Learned estimates of DFT results (not first-principles results):

ML-r²SCAN run on CaMn on amorphous SiO2 (remark: a learned potential made the glass) finished: unrelaxed W_ad = 2.53 J/m²
ML-r²SCAN run on crystalline NbAl on amorphous HfO2, interfacial oxygen 7 nm⁻² (remark: a learned potential made the glass) finished: unrelaxed W_ad = 2.71 J/m²
ML-r²SCAN run on Sb3Ru on amorphous Al2O3, interfacial oxygen 2 nm⁻² (remark: a learned potential made the glass) finished: unrelaxed W_ad = 0.94 J/m²
ML-r²SCAN run on crystalline HfWC2 on amorphous ZrO2 (remark: a learned potential made the glass) finished: unrelaxed W_ad = 2.20 J/m²
ML-r²SCAN run on crystalline Ta3Al on amorphous ZrO2 (remark: a learned potential made the glass) finished: unrelaxed W_ad = 3.55 J/m²
ML-r²SCAN run on Bi3Ta on amorphous HfO2 with 2 O/nm² between them (remark: a learned potential made the glass) finished: unrelaxed W_ad = 1.28 J/m²
ML-r²SCAN run on crystalline ScZrN2 on amorphous HfO2, interfacial oxygen 7 nm⁻² (remark: a learned potential made the glass) finished: unrelaxed W_ad = 3.71 J/m²
ML-r²SCAN run on AuCa on amorphous ZrO2, interfacial oxygen 4.5 nm⁻² (remark: a learned potential made the glass) finished: unrelaxed W_ad = 3.19 J/m²
ML-r²SCAN run on Ti3Hf on amorphous ZrO2, interfacial oxygen 2 nm⁻² (remark: a learned potential made the glass) finished: unrelaxed W_ad = 4.53 J/m²
ML-r²SCAN run on AgPt on amorphous ZrO2 (remark: a learned potential made the glass) finished: unrelaxed W_ad = 0.87 J/m²
ML-r²SCAN run on Sc3Nb on amorphous HfSiO4 (remark: a learned potential made the glass) finished: unrelaxed W_ad = 3.52 J/m²
ML-r²SCAN run on Pt3Tl on amorphous Al2O3 (remark: a learned potential made the glass) finished: unrelaxed W_ad = 0.67 J/m²
ML-r²SCAN run on largely disordered Cr3Ca on amorphous Al2O3, interfacial oxygen 4.5 nm⁻² (remark: a learned potential made the glass) finished: unrelaxed W_ad = 2.88 J/m²
ML-r²SCAN run on Ag3Ir on amorphous Al2O3 (remark: a learned potential made the glass) finished: unrelaxed W_ad = 0.61 J/m²
ML-r²SCAN run on Au3Hf on amorphous SiO2 (remark: a learned potential made the glass) finished: unrelaxed W_ad = 0.51 J/m²
ML-r²SCAN run on crystalline Rh3Ti on amorphous HfSiO4, interfacial oxygen 2 nm⁻² (remark: a learned potential made the glass) finished: unrelaxed W_ad = 2.02 J/m²